{"formula": "amorphous Co47Ge45Hf8 oxide", "xc": "ML-r2SCAN+rVV10", "remark": "a learned potential made the glass", "Young's modulus E [GPa]": 80}
{"formula": "amorphous 59.5In2O3·27.6ZrO2·12.9Ga2O3", "xc": "ML-r2SCAN+rVV10", "remark": "a learned potential made the glass", "Young's modulus E [GPa]": 112}